Estimates, from a fitted model

compound | ML-estimated polycrystalline Young's modulus [GPa]
SrRuS3: 85
V4Cr4P2O21: 145
Mn2Pd (No. 194): 149
HfO: 314
BaC6Ge2V: 124
Ti6Nb7: 72
Sr0.6Ba0.4SnO3: 231
Ti3Si0.4Ge0.6C2: 317
CrMo0.485W0.485: 326
AgCdInSe3 (No. 216): 38.4
CrFe3N: 270
Mn2Nd3Ni2Sb3 (No. 139): 102
SiB2Ir5: 257
BaRh2(P2O7)2: 114
Fe23Se6: 107
NaNd2NbO6: 139
TiC0.8918N0.0182: 464
HfMgS3: 95
TaZr2: 62
Ti0.4Zr0.6O2: 231
ZrAsRh: 214
PC: 238
NaBH6As2: 19.2
Tl3NbO7: 127